Machine-learning estimates, not calculations

Task: estimate the ML-predicted r2SCAN+rVV10 result for Pm-3m NbIr3(110) on F-43m ErNiSb(110) (remark: this method failed a lab check: work of separation).
Answer: ideal work of separation (W$_{sep}$) 3.64 J m-2

Task: estimate the ML-predicted r2SCAN+rVV10 result for the α-Pt$_{2}$Si(112)/cubic Ca$_{3}$SnO(110) interface (remark: this method failed a lab check: work of separation).
Answer: ideal work of separation (W$_{sep}$) 2.03 J m-2

Task: estimate the ML-predicted r2SCAN+rVV10 result for the cubic BaNbO$_{3}$(110)/tetragonal ThOS(001) interface (remark: this method failed a lab check: work of separation).
Answer: ideal work of separation (W$_{sep}$) 1.18 J m-2

Task: estimate the ML-predicted r2SCAN+rVV10 result for the orthorhombic ZrPtGe(100)/tetragonal Sr$_{4}$P$_{2}$O(001) interface (remark: this method failed a lab check: work of separation).
Answer: ideal work of separation (W$_{sep}$) 1.84 J m-2

Q: What does ML-predicted r2SCAN+rVV10 give for the monoclinic Ni$_{5}$Ge$_{3}$(100)/hexagonal Co(0001) interface?
A: The ideal work of separation (W$_{sep}$) is 3.67 J m-2.

Task: estimate the ML-predicted r2SCAN+rVV10 result for the orthorhombic ZrPtGe(101)/rhombohedral RbDyO$_{2}$(10$\bar{1}$4) interface (remark: this method failed a lab check: work of separation).
Answer: ideal work of separation (W$_{sep}$) 1.35 J m-2

Q: What does ML-predicted r2SCAN+rVV10 give for the cubic YPt$_{3}$(110)/B2 PrMg(110) interface?
A: The ideal work of separation (W$_{sep}$) is 4.24 J m-2.

Task: estimate the ML-predicted r2SCAN+rVV10 result for the cubic Ir(100)/hexagonal TiSe(10$\bar{1}$0) interface.
Answer: ideal work of separation (W$_{sep}$) 3.62 J m-2

Task: estimate the ML-predicted r2SCAN+rVV10 result for P42/mnm GeO2(100) on P-3m1 SrMg2As2(10-11).
Answer: ideal work of separation (W$_{sep}$) 0.71 J m-2

Q: What does ML-predicted r2SCAN+rVV10 give for the tetragonal WB(112)/orthorhombic VB(010) interface?
A: The ideal work of separation (W$_{sep}$) is 6.39 J m-2.

Task: estimate the ML-predicted r2SCAN+rVV10 result for P-6m2 ZrTe(10-10) on Pbca ZnAs(010) (remark: this method failed a lab check: work of separation).
Answer: ideal work of separation (W$_{sep}$) 0.37 J m-2

Task: estimate the ML-predicted r2SCAN+rVV10 result for P4/nmm HfSiS(001) on Fm-3m ScN(100) (remark: this method failed a lab check: work of separation).
Answer: ideal work of separation (W$_{sep}$) 0.58 J m-2

Q: What does ML-predicted r2SCAN+rVV10 give for the orthorhombic V$_{6}$Si$_{5}$(110)/trigonal Sb$_{2}$Te(0001) interface?
A: The ideal work of separation (W$_{sep}$) is 1.64 J m-2.

Q: What does ML-predicted r2SCAN+rVV10 give for the orthorhombic Pd$_{3}$Te$_{2}$(010)/WC-type ZrTe(10$\bar{1}$0) interface?
A: The ideal work of separation (W$_{sep}$) is 1.2 J m-2.

Q: What does ML-predicted r2SCAN+rVV10 give for the trigonal TiSe$_{2}$(0001)/orthorhombic Ag$_{2}$O$_{3}$(010) interface (remark: this method failed a lab check: work of separation)?
A: The ideal work of separation (W$_{sep}$) is 0.79 J m-2.

Q: What does ML-predicted r2SCAN+rVV10 give for the fcc Cu(111)/CsCl-type SmRh(111) interface?
A: The ideal work of separation (W$_{sep}$) is 3.09 J m-2.

Task: estimate the ML-predicted r2SCAN+rVV10 result for Fm-3m Rb2Te(110) on I-42d CuInSe2(110).
Answer: ideal work of separation (W$_{sep}$) 0.59 J m-2

Q: What does ML-predicted r2SCAN+rVV10 give for the orthorhombic Pd$_{2}$B(110)/tetragonal Cu$_{2}$ZnGeSe$_{4}$(101) interface (remark: this method failed a lab check: work of separation)?
A: The ideal work of separation (W$_{sep}$) is 1.43 J m-2.

Task: estimate the ML-predicted r2SCAN+rVV10 result for the Pt$_{3}$Sn(111)–KTaO$_{3}$(110) (cubic perovskite structure) interface (remark: this method failed a lab check: a work of adhesion's change between two substrates).
Answer: separation work 0.72 J m-2

Q: What does ML-predicted r2SCAN+rVV10 give for the 1T-PtTe$_{2}$(0001)/tetragonal BaO$_{2}$(110) interface (remark: this method failed a lab check: work of separation)?
A: The ideal work of separation (W$_{sep}$) is 0.35 J m-2.

Q: What does ML-predicted r2SCAN+rVV10 give for the tetragonal AlInAs$_{2}$(100) [zincblende (110)]/orthorhombic AgCuS(010) interface?
A: The ideal work of separation (W$_{sep}$) is 0.92 J m-2.

Task: estimate the ML-predicted r2SCAN+rVV10 result for P-3m1 Ta2C(0001) on C2/c CaGa4O7(100) (remark: this method failed a lab check: work of separation).
Answer: ideal work of separation (W$_{sep}$) 3.27 J m-2

Q: What does ML-predicted r2SCAN+rVV10 give for the CrB-type NiB(110)/cubic ScAl$_{3}$(100) interface?
A: The ideal work of separation (W$_{sep}$) is 3.8 J m-2.

Q: What does ML-predicted r2SCAN+rVV10 give for Fm-3m Ca(110) on Pm-3m LaMg(100)?
A: The ideal work of separation (W$_{sep}$) is 1.12 J m-2.